Values estimated by a neural network for possibly hypothetical materials (not simulated directly).

Calculations on Br11 Ca1 Hg3 Tl2 (space group P21/m) with ML-r2SCAN+rVV10 yield a hole effective mass m_h* of 5.1 m_e.